Machine-learning estimates, not calculations

Task: estimate the ML-predicted HSE06 result for interstitial tantalum diffusion in ZrSiO4 (I41/amd) (zircon-type, charge +5).
Answer: rate-limiting migration barrier 1.59 eV

Task: estimate the estimated HSE06 result for the first-neighbour pair formed by one Fe atom in place of a host Al atom and a vacant Al site in wurtzite AlN.
Answer: binding energy (positive if they attract) (Fe_Al(-1) + v_Al(-3) → Fe_Al–v_Al(-4)) -1.28 eV

Q: What does ML-predicted HSE06 give for the F_O-Zr_Zn pair in zincite (ZnO)?
A: The neutral complex dissociation energy is -0.73 eV.

Task: estimate the ML-predicted HSE06 result for Li in place of one Sn atom paired with N replacing an O atom in rutile SnO2.
Answer: binding energy (Fermi level at the valence band's top) 4.53 eV

Q: What does ML-estimated HSE06 give for interstitial Be next to interstitial F in monoclinic ZrO2 (P21/c)?
A: The defect-pair binding energy for Be_i(0) + F_i(-1) → Be_i–F_i(-1) is 0.35 eV.

Task: estimate the surrogate HSE06 result for an O atom at an interstitial site beside La at a Hf site in monoclinic HfO2.
Answer: binding energy (positive if they attract) (between neutral defects) 1.09 eV

Task: estimate the estimated r2SCAN result for Hf migration by the vacancy mechanism in CdTe (F-43m) (zinc-blende, on Cd's site, paired with a vacancy of Cd, charge 0).
Answer: kinetic barrier to long-range diffusion 1.36 eV

Q: What does surrogate hybrid DFT (HSE06) give for the complex formed by vanadium in an interstitial position and a C substitutional on O in quartz (silicon(IV) oxide) (P3221) (remark: shallow levels aren't counted)?
A: The (1+/0) donor level above the valence band is 4.56 eV.

Q: What does ML-predicted HSE06 give for interstitial Pt atoms in charge state 0 in InGaAs2 (ordered zinc-blende)?
A: The activation energy for migration is 0.49 eV.

Task: estimate the estimated r2SCAN result for O_Ni–V_Ni pair in fluorite-type NiSi2.
Answer: activation energy for migration 2.82 eV

Q: What does ML-estimated HSE06 give for gallium in place of one silicon atom beside a B_Si substitution in β-Si3N4 (P63/m)?
A: The association energy for B_Si(0) + Ga_Si(-1) → B_Si–Ga_Si(-1) is 0.31 eV.

Q: What does estimated HSE06 give for the +1 state of Cr_Ge bound to a nearest-neighbour Ge vacancy in Ge (diamond-cubic)?
A: The migration enthalpy is 0.99 eV.

Q: What does ML-predicted HSE06 give for Li on Ga's site next to interstitial Cl in wurtzite GaN (P63mc) (remark: shallow levels aren't counted)?
A: The position of the +1/0 level above the VBM is 0.47 eV.

Q: What does estimated HSE06 give for the V_O-Mn_i pair in cubic In2O3 (remark: shallow levels aren't counted)?
A: The +5/+4 level relative to the VBM is 0.71 eV.

Q: What does ML-estimated HSE06 give for interstitially diffusing N in charge state 0 in zinc-blende ZnS?
A: The migration enthalpy is 1.52 eV.

Q: What does surrogate HSE06 give for Ti on C's site next to interstitial Cl in diamond (remark: shallow levels aren't counted)?
A: The E_C − ε(+2/+1) is 5.25 eV.

Q: What does estimated HSE06 give for a nearest-neighbor pair of a C interstitial and Si in place of one In atom in cubic InP (F-43m)?
A: The binding energy (positive if they attract) (Si_In(+1) + C_i(+2) → Si_In–C_i(+3)) is -0.1 eV.

Task: estimate the estimated HSE06 result for Sc in place of one Ti atom paired with Si on the Ti site in antiferrodistortive SrTiO3.
Answer: binding energy (positive if they attract) (between neutral defects) -0.1 eV

Q: What does ML-HSE06 give for the 1NN complex of S on the Si sublattice with a single Mn interstitial in 4H-SiC (P63mc) (remark: shallow levels aren't counted)?
A: The depth of the +1/0 level below the CBM is 0.79 eV.

Q: What does surrogate r2SCAN give for N in interstitial configuration carrying total charge -1 in YOF (rhombohedral)?
A: The kinetic barrier to long-range diffusion is 1.77 eV.

Q: What does surrogate HSE06 give for Ca on Ga's site next to Mg on Ga's site in β-Ga2O3?
A: The complex binding energy, Ca_Ga(+1) + Mg_Ga(0) → Ca_Ga–Mg_Ga(+1) is 0.72 eV.

Task: estimate the ML-estimated HSE06 result for interstitial Cu next to interstitial F in silicon (remark: shallow levels aren't counted).
Answer: thermodynamic charge transition level (+2/0) from the valence band 0.27 eV

Task: estimate the ML-predicted HSE06 result for the Br_O substitutional defect as a nearest neighbour of an interstitial H atom in anatase (TiO2).
Answer: neutral-state association energy -0.08 eV

Q: What does surrogate HSE06 give for the first-neighbour pair formed by substitutional B on the Mo site and Mg on the Mo sublattice in 2H-MoS2 (P63/mmc)?
A: The binding energy (positive if they attract) (B_Mo(-1) + Mg_Mo(-2) → B_Mo–Mg_Mo(-3)) is 0.09 eV.

Task: estimate the ML-estimated HSE06 result for a single Fe atom replacing In adjacent to the Li_Zn substitutional defect in crystalline InGaZnO4, with Ga and Zn ordered in rows.
Answer: neutral binding energy 0.25 eV

Q: What does ML-predicted HSE06 give for a complex of boron at a gallium site and a F_i interstitial in zinc-blende GaAs (F-43m)?
A: The Fermi-level-dependent binding energy at mid-gap is 0.08 eV.

Task: estimate the surrogate HSE06 result for Sn at an Al site next to an extra, interstitial O atom in α-Al2O3 (R-3c) (remark: shallow levels aren't counted).
Answer: (+2/+1) level measured from the valence band maximum 0.89 eV

Task: estimate the estimated r2SCAN result for the In_Mo–V_Mo complex in Mo (bcc).
Answer: migration barrier 1.69 eV

Q: What does surrogate HSE06 give for the Be_i-O_i pair in zinc-blende SiGe (an ordered alloy) (remark: shallow levels aren't counted)?
A: The transition level above valence band (+2/0) is 0.35 eV.

Q: What does estimated HSE06 give for Zn occupying one Si site directly beside F at a site normally held by O in hafnon, HfSiO4 (remark: shallow levels aren't counted)?
A: The +2/+1 level relative to the VBM is 0.16 eV.

Task: estimate the ML-predicted HSE06 result for one K atom in an interstitial position as a nearest neighbour of Si on the Hf sublattice in Hf0.5Zr0.5O2 in hafnia's polar orthorhombic form, with Hf and Zr in alternate (001) planes.
Answer: complex binding energy with E_F at the conduction band's bottom -0.21 eV

Task: estimate the ML-predicted HSE06 result for a Zn_Be substitution next to a Co_i interstitial in bromellite (BeO).
Answer: fixed-charge binding energy (q = -1) 1.51 eV